These notes report only estimates from a machine-learned model of what the named methods would give, not calculations or measurements. Some random noise has been added.

Our estimated HSE06 estimate of the association energy (energy released on pairing, with all species neutral) for a complex of one Cu atom in place of a host B atom and the Ta-on-B substitution at nearest-neighbour separation in BN (P63/mmc) is about 5.0 eV.
What does estimated HSE06 give for the neutral-pair binding energy of a pair of adjacent defects in monoclinic ZrO2 comprising a single P atom replacing Zr and Hf at a site normally held by Zr? about 0.01 eV.
Going by estimated HSE06, the pair stabilization energy (energy saved by combining two neutral defects into a neutral complex) for an interstitial Al atom and the Se-on-O substitution side by side in β-Ga2O3 should be -1.1 eV.
Checked the estimated HSE06 pair binding energy (neutral charge states, negative if unbound) for rhombohedral LaAlO3 with a single Se atom replacing O sitting right next to an extra Fe atom between lattice sites and got 0.2 eV.
